A fitted model's guesses for known or invented materials (not calculations)

Task: estimate the ML-r2SCAN result for amorphous Se-Te-Hf (40 at.% Te and 17 at.% Hf, balance Se) (remark: a learned potential made the glass).
Answer: static relative permittivity 22